- cubic Sr3GaO [Pm-3m, no. 221]: ML-DFT (r2SCAN) bulk modulus 44 GPa
- trigonal V3CrCu2C2 [P3m1, no. 156]: ML-DFT (r2SCAN) bulk modulus 185 GPa
- Ca2MgNi4P3 [P-4m2]: ML-DFT (r2SCAN) bulk modulus 114 GPa
- tetragonal Ca4Ga3CuSiIr3 [I4, no. 79]: ML-DFT (r2SCAN) bulk modulus 73 GPa
- trigonal La2ScTe3 [P-3m1, no. 164]: ML-DFT (r2SCAN) bulk modulus 62 GPa
- Ti4NbRu [C2/m]: ML-DFT (r2SCAN) bulk modulus 151 GPa
- triclinic NiTeO2 [P1, no. 1]: ML-r2SCAN+U bulk modulus 38 GPa
- monoclinic KSm(SnO3)2 [C2/c, no. 15]: ML-DFT (r2SCAN) bulk modulus 71 GPa